Surrogate-model predictions

At the surrogate r²SCAN+rVV10 level, the AgMg(110)/YOF(0001) interface (remark: this method failed a lab check: a work of adhesion's change between two substrates) shows an ideal work of separation (W_sep) of 0.59 J m⁻².
At the surrogate r²SCAN+rVV10 level, hexagonal Hf2S(10-12) covered by CsCl-type VTc(100) shows a separation work of 4.27 J m⁻².
At the surrogate r²SCAN+rVV10 level, hexagonal NbAu2(10-11) covered by D8m W5Si3(100) shows a separation work of 3.05 J m⁻².
According to surrogate r²SCAN+rVV10, cubic Rb2Se(111) covered by hexagonal WC(11-20) (remark: this method failed a lab check: work of separation) has a separation work of 1.17 J m⁻².